Approximate values: calculated results with some random noise added.

With approximate r2SCAN, the E(d = 4.4 Å) − E(nearest pair) for q = -2 (lowest found) for the Mg-Si pair (Mg<sub>Si</sub>–Si<sub>C</sub>) in 4H-carborundum is -0.17 eV.
System: the P-vacancy pair (P<sub>Si</sub>–V<sub>Hf</sub>) in zircon-type hafnium(IV) silicate (remark: the host may rearrange around P_Si–v_Hf(+2); the host may rearrange around P_Si–v_Hf(+1); P_Si–v_Hf can rearrange into a lower defect); functional: approximate r2SCAN; (+/2+) thermodynamic transition level above the valence band edge: about 0.28 eV.
Modelling O-vacancy-assisted migration of O-site Cl in rock salt magnesium monoxide (#225, q = +1) (remark: At the highest saddle the closed shell isn't the lowest electronic state) with approximate r2SCAN, one finds that the highest transition-state energy among solute hops is 4.5 eV.
With approximate r2SCAN (VASP, relaxed), the electron Schottky barrier shift Δφ<sub>Bn</sub> for S for Ge in plane 1 (site 4, with 4 Ge as neighbours) at a contact of amorphous Ti0.33(Si,Ge)0.67 on Si0.5Ge0.5, sample 1 is -0.6 eV.
In this work, the 2D migration barrier in the (0 0 1) plane for Ca migration by the vacancy mechanism in ZnO (P63mc, wurtzite, on Zn's site, paired with a vacancy of Zn, charge -2) at the approximate HSE06 level is 0.94 eV.
The approximate HSE06 value of the E<sub>bind</sub> (Fermi level in the middle of the gap, isolated defects minus complex) for the Al-Be pair (Al<sub>Ga</sub>–Be<sub>i</sub>) in hexagonal gallium mononitride is -0.13 eV.
The entry for the Sr-Y pair (Sr<sub>Hf</sub>–Y<sub>Hf</sub>) in monoclinic hafnium(IV) oxide (remark: the host may rearrange around Sr_Hf–Y_Hf(-1); the host may rearrange around Sr_Hf(0)) records the approximate HSE06 E<sub>bind</sub> (Sr<sub>Hf</sub><sup>0</sup> + Y<sub>Hf</sub><sup>-</sup> ⇌ (Sr<sub>Hf</sub>–Y<sub>Hf</sub>)<sup>-</sup>, isolated defects minus complex) as about 0.83 eV.
The value we adopt for the approximate HSE06 metastable (4-/3-) thermodynamic transition level above the valence band edge of C on O's site next to Ca on Zr's site in monoclinic ZrO2 (P21/c) is about 3.7 eV.
For O-vacancy-assisted migration of O-site S in rock salt magnesium monoxide (#225, q = 0), the highest transition-state energy among solute hops expected from approximate r2SCAN is about 4.93 eV.
The approximate PBE0 functional places the E<sub>bind</sub> (Sn<sub>Ga</sub><sup>+</sup> + O<sub>i</sub><sup>2-</sup> ⇌ (Sn<sub>Ga</sub>–O<sub>i</sub>)<sup>-</sup>, isolated defects minus complex) for the Sn-O pair (Sn<sub>Ga</sub>–O<sub>i</sub>) in indium gallium zinc oxide (#10, ordered alloy) at 0.97 eV.
[approximate HSE06] The E<sub>bind</sub> (N<sub>O</sub><sup>0</sup> + F<sub>i</sub><sup>0</sup> ⇌ (N<sub>O</sub>–F<sub>i</sub>)<sup>0</sup>, isolated defects minus complex) for the N-F pair (N<sub>O</sub>–F<sub>i</sub>) in low quartz (silicon(IV) oxide) (remark: N_O–F_i can rearrange into a lower defect; F_i can rearrange into a lower defect) is 2.71 eV.
With approximate r2SCAN, the (0/2+) thermodynamic transition level above the valence band edge for F on O's site next to interstitial H in cubic Sc2O3 (Ia-3) is 2.94 eV.
The approximate r2SCAN value of the migration barrier ΔE<sub>m</sub> in all three dimensions (upper limit) for interstitial Ga diffusion in wurtzite aluminium nitride (#186, q = +3) is 2.08 eV.
